Surrogate-model predictions (not simulated directly)

CsC7Bi3 [P-6], Cs vacancy diffusion, path: the easiest by ML-r2SCAN on a learned potential's paths -> migration energy ΔEm 0.67 eV
lutetium tantalate [C2/c] by ML-r²SCAN -> static dielectric constant κ 19.0
Al0.9375Ga0.0625As0.375P0.625/Si0.25Ge0.65625Sn0.09375 on GaAs(110) by ML-HSE06+SOC (remark: this method failed a lab check) -> VBO (Al0.9375Ga0.0625As0.375P0.625 − Si0.25Ge0.65625Sn0.09375) -1.36 eV
LiCu2TeO6 [C2/c], Va_Cu× defect, Cu-rich growth conditions by ML-r²SCAN -> formation energy 3.51 eV
Lu4Hf3S12 [C2/m] by ML-r2SCAN, without spin-orbit coupling, over all directions -> electron effective mass m* 0.72 m₀
La4VGa5Ni [Pm] by ML-r²SCAN -> bulk resistivity at room temperature 182 uOhm cm
ScPt7Zn2 [C2/m], (11-1)-oriented surface by ML-RPBE -> energy of nitrogen adsorption with the revised Perdew–Burke–Ernzerhof (RPBE) functional 0.43 eV
GaN–Nb0.9Y0.1O2.4 interface by ML-r2SCAN with hybrid band edges (remark: a learned potential made the glass; this method failed a lab check) -> conduction band discontinuity (barrier for electrons) 0.85 eV